Surrogate-model predictions

## PdGe(111) (Pnma)/MgGeAs2(110) (I-42d)
estimated r2SCAN+rVV10 results
remark: this method failed a lab check: work of separation
work of interfacial separation: 1.55 J/m2

## PbS(110) (Fm-3m)/Rb2Te(111) (Fm-3m)
estimated r2SCAN+rVV10 results
work of interfacial separation: 0.35 J/m2